# Learned estimates of DFT results (not calculations)

ML-r2SCAN+D3 predicts that germanium-arsenic-antimony-sulfur glass (10 at.% Ge, 29 at.% As, 8 at.% Sb and 53 at.% S) (remark: a learned potential made the glass) has a ΔE_form of -0.13 eV per atom.
ML-r2SCAN+D3 predicts that silicon-arsenic-selenium glass (33 at.% Si, 22 at.% As and 45 at.% Se) (remark: a learned potential made the glass) has a ΔE_form of -0.21 eV per atom.
ML-r2SCAN+D3 gives germanium-arsenic-selenium glass (26 at.% Ge, 11 at.% As and 63 at.% Se) (remark: a learned potential made the glass) a ΔE_form of -0.14 eV per atom.
ML-r²SCAN predicts that Ga₂₈.₃Sc₁₃.₃O₅₀.₂N₈.₂ glass (remark: a learned potential made the glass) has a ΔE_form of -2.39 eV per atom.
ML-r²SCAN predicts that amorphous Al44Si39Y17 oxide (remark: a learned potential made the glass) has a ΔE_form of -3.16 eV per atom.
ML-r2SCAN+D3 predicts that gallium-germanium-antimony-selenium-sulfur glass (9 at.% Ga, 12 at.% Ge, 9 at.% Sb, 48 at.% Se and 22 at.% S) (remark: a learned potential made the glass) has a ΔE_form of -0.25 eV per atom.
ML-r²SCAN predicts that Si₂₀.₂Y₁₄.₈La₃O₅₁.₄N₁₀.₅ glass (remark: a learned potential made the glass) has a ΔE_form of -3.01 eV per atom.
ML-r2SCAN+D3 predicts that silicon-arsenic-tellurium-selenium-sulfur glass (5 at.% Si, 26 at.% As, 8 at.% Te, 22 at.% Se and 39 at.% S) (remark: a learned potential made the glass) has a ΔE_form of -0.09 eV per atom.
ML-r²SCAN predicts that Al-Si-Mg-O glass (cation ratio Al:Si:Mg = 58:36:6) (remark: a learned potential made the glass) has a ΔE_form of -3.02 eV per atom.
ML-r²SCAN predicts that La₃₀Si₈.₈Ti₁.₂O₄₉.₈N₁₀.₂ glass (remark: a learned potential made the glass) has a ΔE_form of -3.08 eV per atom.
ML-r²SCAN gives amorphous Sr35Al33As32 oxide (remark: a learned potential made the glass) a ΔE_form of -2.82 eV per atom.
ML-r2SCAN+D3 gives amorphous Ge31Ga12Se46S11 (remark: a learned potential made the glass) a ΔE_form of -0.30 eV per atom.
ML-r²SCAN gives amorphous Si49Mg40Al11 oxide (remark: a learned potential made the glass) a ΔE_form of -2.94 eV per atom.
ML-r²SCAN gives Ge₃₆.₁La₁.₁O₄₀.₈N₂₂ glass (remark: a learned potential made the glass) a ΔE_form of -1.54 eV per atom.
ML-r2SCAN+D3 predicts that germanium-silicon-tellurium glass (42 at.% Ge, 39 at.% Si and 19 at.% Te) (remark: a learned potential made the glass) has a ΔE_form of -0.05 eV per atom.
ML-r2SCAN+D3 predicts that amorphous As28Te60Se12 (remark: a learned potential made the glass) has a ΔE_form of 0.10 eV per atom.
ML-r²SCAN gives amorphous Si59Ir32Sr9 oxynitride with 12% N (remark: a learned potential made the glass) a ΔE_form of -2.42 eV per atom.
ML-r2SCAN+D3 gives arsenic-tellurium-sulfur glass (9 at.% As, 13 at.% Te and 78 at.% S) (remark: a learned potential made the glass) a ΔE_form of 0.06 eV per atom.
ML-r²SCAN predicts that amorphous Si62Al31Y7 oxynitride with 40% N (remark: a learned potential made the glass) has a ΔE_form of -2.22 eV per atom.
ML-r²SCAN gives amorphous Si55Al45 oxynitride with 35% N (remark: a learned potential made the glass) a ΔE_form of -2.27 eV per atom.
ML-r2SCAN+D3 gives gallium-germanium-arsenic-selenium glass (20 at.% Ga, 19 at.% Ge, 13 at.% As and 48 at.% Se) (remark: a learned potential made the glass) a ΔE_form of -0.30 eV per atom.
ML-r²SCAN predicts that amorphous La52Si38Sc10 oxynitride with 33% N (remark: a learned potential made the glass) has a ΔE_form of -2.75 eV per atom.
ML-r²SCAN gives amorphous Al61Ta27Se12 oxide (remark: a learned potential made the glass) a ΔE_form of -2.91 eV per atom.
ML-r²SCAN gives Si₃₃.₅Al₄.₆O₃₈.₄N₂₃.₆ glass (remark: a learned potential made the glass) a ΔE_form of -2.12 eV per atom.
ML-r2SCAN+D3 predicts that amorphous As15Si17Te50Se18 (remark: a learned potential made the glass) has a ΔE_form of -0.02 eV per atom.
ML-r2SCAN+D3 predicts that germanium-arsenic-selenium glass (21 at.% Ge, 27 at.% As and 52 at.% Se) (remark: a learned potential made the glass) has a ΔE_form of -0.08 eV per atom.
ML-r2SCAN+D3 predicts that arsenic-sulfur glass (29 at.% As and 71 at.% S) (remark: a learned potential made the glass) has a ΔE_form of -0.01 eV per atom.
ML-r²SCAN predicts that amorphous Ta43Al34Mg18Si5 oxide (remark: a learned potential made the glass) has a ΔE_form of -3.01 eV per atom.
ML-r²SCAN predicts that amorphous Sb42Ta36Al22 oxynitride with 24% N (remark: a learned potential made the glass) has a ΔE_form of -2.07 eV per atom.
ML-r²SCAN predicts that Si₂₅.₃Al₇.₂Sc₃.₆O₅₈.₂N₅.₈ glass (remark: a learned potential made the glass) has a ΔE_form of -2.82 eV per atom.
ML-r²SCAN predicts that Ta-Si-Y-O glass (cation ratio Ta:Si:Y = 70:22:8) (remark: a learned potential made the glass) has a ΔE_form of -2.98 eV per atom.
ML-r²SCAN predicts that Ta₁₆.₁Si₁₄.₃Y₅.₄O₃₉.₂N₂₅.₁ glass (remark: a learned potential made the glass) has a ΔE_form of -2.24 eV per atom.